Calculated results with some random noise added

Compound & System & Theory & Remark & Result \\
\hline
β-Ga2O3 & nearest-neighbor pair of a H interstitial and C substituting for O & approximate HSE06 & C_O–H_i(+5) may not be converged; the host may rearrange around C_O–H_i(+5) & association energy for C_O(+4) + H_i(+1) → C_O–H_i(+5) -1.46 eV \\
cubic In2O3 & single O vacancy immediately neighbouring C occupying one O site & approximate HSE06 & - & binding energy with the Fermi level at the conduction band's bottom 1.73 eV \\